Estimated by a model fitted to DFT

We ran estimated HSE06 on hafnium on the oxygen site neighboring a cadmium atom occupying a hafnium lattice site in polar orthorhombic HfO2 (space group Pca21) (remark: shallow levels aren't counted) and found that its (3-/4-) charge transition level above the VBM is 5.54 eV. We ran ML-HSE06 on Hf on Al's site next to interstitial vanadium (V, which isn't a vacancy) in α-Al2O3 (space group R-3c) (remark: shallow levels aren't counted) and found that its (4+/3+) charge transition level above the VBM is 1.74 eV. We ran ML-HSE06 on Bi on Ge's site next to Cl on Ge's site in diamond-cubic Ge (space group Fd-3m) (remark: shallow levels aren't counted) and found that its (0/1-) charge transition level above the VBM is 0.7 eV. We ran estimated HSE06 on a titanium atom occupying a carbon lattice site neighboring an indium atom occupying a silicon lattice site in 4H-SiC (remark: shallow levels aren't counted) and found that its (0/1-) charge transition level above the VBM is 1.83 eV. We ran surrogate HSE06 on a titanium atom occupying an aluminum lattice site neighboring a phosphorus atom occupying a lanthanum lattice site in rhombohedral LaAlO3 (remark: shallow levels aren't counted) and found that its (3-/4-) charge transition level above the VBM is 5.3 eV. We ran surrogate HSE06 on a tin atom occupying a silicon lattice site neighboring a barium atom occupying a hafnium lattice site in zircon-type HfSiO4 (remark: shallow levels aren't counted) and found that its (2+/1+) charge transition level above the VBM is 0.1 eV. We ran surrogate HSE06 on a sodium interstitial neighboring substitutional silver in Si (remark: shallow levels aren't counted) and found that its (1+/0) charge transition level above the VBM is 0.37 eV. When a manganese interstitial neighboring an indium atom occupying a zirconium lattice site in m-ZrO2 is calculated with ML-predicted HSE06 (remark: shallow levels aren't counted), the (1+/0) charge transition level above the VBM is 2.97 eV. When a copper interstitial neighboring an arsenic atom occupying a silicon lattice site in low quartz (SiO2) is calculated with ML-estimated HSE06 (remark: shallow levels aren't counted), the (0/2-) charge transition level above the VBM is 6.82 eV. We ran ML-estimated HSE06 on Hf on Al's site next to Sn on Al's site in wurtzite AlN (space group P63mc) (remark: shallow levels aren't counted) and found that its (1-/2-) charge transition level above the VBM is 5.39 eV. We ran ML-predicted HSE06 on Ta on Hf's site next to interstitial Zr in HfZrO4 (space group Pc) (an ordered alloy) (remark: shallow levels aren't counted) and found that its (1+/0) charge transition level above the VBM is 4.35 eV. When Re on Ga's site next to a vacancy of Ga in beta-Ga2O3 (space group C2/m) is calculated with surrogate HSE06 (remark: shallow levels aren't counted), the (1+/0) charge transition level above the VBM is 1.7 eV.